Output of a DFT surrogate for known or invented materials:

P4/nmm WO3(001) on Fm-3m SrSe(100)
functional: ML-r2SCAN+rVV10 with HSE06 band edges
valence band step from SrSe to WO3: -2.2 eV

Li2CN2 (space group I4/mmm), interstitial Li, in the growth that favours it most
functional: ML-r2SCAN with HSE06 band edges
remark: further charges may be stable
E_form (EF at midgap): 0.4 eV

(110) MgCaO2 surface (space group Cmc21, orthorhombic)
functional: an ML model of the study of adsorption in HSE06+D4 (starting from r2SCAN's structures)
ΔE_ads of S (HSE06-D4): -0.1 eV

Bi2Ni4Ti3Sb2 (space group I-42m, tetragonal), for T = 300 K
functional: ML-r²SCAN
lattice thermal conductivity without isotope scattering: 8 W/mK

non-crystalline Si-doped B2O3 (15 cation % Si)
functional: ML-r2SCAN+rVV10
remark: a learned potential made the glass
modulus of elasticity in tension: 32 GPa

Pd2Mg3 (space group P21/m, monoclinic)
functional: ML-PBEsol with spin–orbit coupling
intrinsic resistivity at 300 K: 8 μΩ-cm

CoF3 (space group R-3c), O on F's site
functional: ML-r2SCAN with HSE06 band edges
remark: further charges may be stable
(1+/0) level relative to the valence band maximum: 1.4 eV

NH4ZnBP2O8 (space group P-1, triclinic)
functional: ML-r2SCAN+U
ε(0): 5.3

NbLaN2 (space group Pnma, orthorhombic)
functional: ML-r²SCAN
E_f: -1.5 eV atom⁻¹

tetragonal InGaSb2 (112) [zincblende (110)] with a trigonal CaZn2As2 (10-11) overlayer
functional: ML-r2SCAN+rVV10
remark: this method failed a lab check
interface separation energy: 0.5 J m-2

SiS2 (space group P21/c, monoclinic), substitutional nickel impurity at the silicon site (NiSi)
functional: ML-r2SCAN+rVV10 with HSE06 band edges
remark: further charges may be stable
(1+/0) level relative to the valence band maximum: 0.6 eV

amorphous SiO2/HfO2 stack with an oxide layer whose cations are 75% aluminum and 25% vanadium
functional: ML-r²SCAN
remark: a learned potential made the glass; this method failed a lab check; the HfO2 is largely crystalline
threshold voltage shift: 0.12 V

TaP2Br2 bilayer
functional: ML-r2SCAN+rVV10
remark: this method failed a lab check
separation work: 0.24 J m-2

cubic zirconium nitride (100) on top of cubic indium oxide (100), lattice match 3
functional: ML-r2SCAN+rVV10 with HSE06 band edges
remark: this method failed a lab check
n-type SBH: -0.5 eV

1L gallium(II) sulfide/molybdenum disilicide (110) interface
functional: ML-r2SCAN+rVV10 with HSE06 band edges
remark: this method failed a lab check
n-type SBH: 0.5 eV

monolayer SnS2 on Ru(0001)
functional: ML-r2SCAN+rVV10 with HSE06 band edges
remark: this method failed a lab check
n-type SBH: 0.8 eV

(112) In4Ce3Ge surface (space group I4/mcm, tetragonal)
functional: ML-r²SCAN
surface formation energy: 0.9 J m-2

BaTiO3/KTa0.5Nb0.5O3 on La0.5Y0.5ScO3(001)
functional: an ML model of a dielectric-dependent hybrid with spin–orbit coupling
remark: this method failed a lab check
conduction band step from BaTiO3 to KTa0.5Nb0.5O3: -0.2 eV

(11-22) PdLa2Sb3 surface (space group P6/mmm, hexagonal)
functional: ML-r²SCAN
E_vac − EF: 3.8 eV

KHoSiSn2O8 (space group P212121)
functional: ML-r²SCAN
ε(0): 10

FeSeS (space group Pmn21), (120) surface, from the bulk band edges
functional: ML-HSE
ionization potential: 5.6 eV

AlCuP2S6 (space group R3, rhombohedral)
functional: ML-r²SCAN
incompressibility: 28 GPa

amorphous Y35Al25Sr20As20 oxide
functional: ML-r²SCAN
remark: a learned potential made the glass
ΔEf: -3.2 eV atom⁻¹

(110) RuSe2 surface (space group Pbcn, orthorhombic)
functional: ML-r²SCAN
ionization potential: 5.0 eV

KRbCs4Sb2 (space group Ia-3d, cubic)
functional: ML-r2SCAN+rVV10
average linear thermal expansion coefficient at 300 K: 32 10⁻⁶/K

Sn3Ga2Mg4 (space group P-1, triclinic)
functional: ML-r²SCAN
E_f: 0.0 eV atom⁻¹

amorphous Ge53Al47 oxide
functional: an ML model of a learned potential
specific mass: 3.3 g/cm³

(001) In2CuSe4 surface (space group I4/mmm, tetragonal)
functional: ML-r2SCAN+rVV10
surface formation energy: 0.3 J m-2

B2Te3 (space group I41md, tetragonal)
functional: ML-r2SCAN and r2SCAN+rVV10
high-frequency dielectric constant: 8

HfPt3 on AlN(000-1)
functional: ML-r2SCAN with HSE06 band edges
remark: this method failed a lab check
n-type SBH: 2.7 eV

Gd3Al6Ga18Si2Ni (space group P-3c1, trigonal)
functional: ML-r²SCAN
intrinsic resistivity at 300 K: 32 μΩ-cm

Mo3B2 (space group P4/mbm, tetragonal), one boron and one molybdenum atom with their lattice sites swapped, charge: 0
functional: ML-r²SCAN
close anti-site pair energy: 7.1 eV